Machine-learning estimates, not calculations

hexagonal Ti(0001)/rhombohedral Pd₂₀Te₇(112̄0) junction / estimated r2SCAN+rVV10 / interface separation energy 4.11 J/m²
cubic Sc₃InN(100)/α-Al(100) junction / estimated r2SCAN+rVV10 / interface separation energy 2.35 J/m²
tetragonal MoSi₂(001)/α-Ga(111) junction / estimated r2SCAN+rVV10 / interface separation energy 2.01 J/m²
trigonal CaZn₂As₂(0001)/rhombohedral RbNdO₂(0001) junction / estimated r2SCAN+rVV10 / interface separation energy 0.42 J/m²